{"formula": "AgCu3P8", "sg": "P1", "case": "point defect Cu(Ag), under the most favorable growth conditions for the defect", "xc": "ML-r2SCAN+rVV10 with HSE06 band edges", "remark": "further charges may be stable", "formation energy with Fermi level in mid gap [eV]": 0.0}
{"formula": "CdxMg1−xS (x = 0.1875)–InxAl1−xAs (x = 0.4375) heterointerface grown on In0.35Ga0.65As(001)", "xc": "ML-HSE06 with spin–orbit coupling", "remark": "this method failed a lab check", "electron barrier from the first layer into the second [eV]": -0.1}
{"formula": "F4La2Te", "sg": "C2/c", "xc": "ML-DFT (r2SCAN)", "shear modulus [GPa]": 37}
{"formula": "ClH9O13Y4", "sg": "P21", "xc": "ML-DFT (r2SCAN)", "mean electron effective mass [electron masses]": 1.4}
{"formula": "SrS(100) [Fm-3m]/NbSe3(001) [P21/m] junction", "xc": "ML-r2SCAN+rVV10", "remark": "this method failed a lab check", "work of separation [J/m²]": 0.4}
{"formula": "LaAlxIn1−xO3 (x = 0.5)–BaxPb1−xZrO3 (x = 0.5) heterointerface grown on La0.5Y0.5ScO3(001)", "xc": "an ML model of a dielectric-dependent hybrid with spin–orbit coupling", "remark": "this method failed a lab check", "hole barrier from the first layer into the second [eV]": -0.7}
{"formula": "BiGaO3", "sg": "P21/c", "case": "point defect W(O)", "xc": "ML-hybrid DFT (HSE06)", "remark": "further charges may be stable", "transition level above valence band (0/-1) [eV]": 2.9}
{"formula": "As4Hf6NNbSr(0001)", "sg": "R-3m", "xc": "ML-DFT (r2SCAN)", "surface energy [J/m²]": 1.1}